A fitted model's guesses for possibly hypothetical materials:

(10-15)-oriented ordered Ni2Ge0.5Si0.5 surface [P-6m2] | ML-r²SCAN | work function Φ 4.83 eV
Ba7Sr6GaGe [P4/mmm] | ML-r²SCAN | ħω_p 1.44 eV
CaHoNiAs2Ru [P63/mmc] | ML-r²SCAN | modulus of elasticity in shear 46.3 GPa
ordered Ba0.5Ca0.5Rh [Pbcm] | ML-r²SCAN | predicted E_gap 0.00 eV